Values estimated by a neural network for known or invented materials (not first-principles results)

orthorhombic phosphenic fluoride (PO₂F) [Pnna] by ML-r²SCAN -> average electron effective mass 0.6 m0